Surrogate-model predictions:

| Crystal | Space group | Theory | Average electron effective mass [m0] |
|---|---|---|---|
| NaMn₂FeSe₄Cl₄ | Cc | ML-r2SCAN+U | 2.8 |
| AlGa₄Fe₃O₁₂ | P2/c | ML-r2SCAN+U | 19.1 |
| Be₂AsI | I4̄2d | ML-r2SCAN+rVV10 | 0.44 |
| LiMnRhO4 | P4122 | ML-r2SCAN+U | 2.37 |